Surrogate-model predictions

Compound, Space group, Case, Theory, Remark, Result
wurtzite AlN, P63mc, complex of a Fe atom occupying an Al site and S at a N site, ML-predicted HSE06, -, "energy lowering upon pairing, Fe_Al(-1) + S_N(0) → Fe_Al–S_N(-1) 0.93 eV"
zincite (ZnO), -, single N interstitial in the first coordination shell of an interstitial Fe atom, ML-estimated HSE06, shallow levels aren't counted, "+2/+1 level, VBM-referenced 1.08 eV"
In2O3, -, "diffusing As interstitials in charge state -1, bixbyite", ML-HSE06, -, migration energy 1.4 eV
diamond cubic Si, Fd-3m, Bi on Si's site next to interstitial Li, estimated HSE06, shallow levels aren't counted, location of ε(+1/0) above the valence band edge 0.94 eV
GeO2, P3121, "interstitial As in charge state +1, α-quartz", ML-r2SCAN, -, kinetic barrier to long-range diffusion 0.98 eV
wurtzite GaN, -, Zr_Ga-V_Ga pair in the -2 charge state, estimated r2SCAN, -, migration barrier 2.37 eV
CdTe, -, "C_int with charge -2, zinc-blende", surrogate r2SCAN, -, migration barrier 0.86 eV
fluorite CaF2, -, one Hf atom in place of a host Ca atom with the O-on-F substitution as its nearest neighbour, estimated HSE06, -, binding energy of the complex formed via Hf_Ca(+2) + O_F(-1) → Hf_Ca–O_F(+1) 1.93 eV
cubic diamond (C), -, nearest-neighbor pair of a C_i interstitial and O in place of one C atom, surrogate HSE06, shallow levels aren't counted, distance of the +2/+1 level below the conduction band 4.99 eV
monoclinic HfO2, -, Y_Hf substitution beside In replacing a Hf atom, estimated HSE06, -, binding energy when E_F lies at mid-gap -0.15 eV
β-Ga2O3, C2/m, nearest-neighbour configuration of a single Si atom replacing O and B occupying one Ga site, estimated HSE06, -, binding energy of the pair in charge state 0 1.12 eV
fluorite CeO2, -, nearest-neighbour pair of the B_Ce substitutional defect and the Ge-on-Ce substitution, ML-predicted HSE06, -, energy gain upon B_Ce(+1) + Ge_Ce(0) → B_Ce–Ge_Ce(+1) 0.79 eV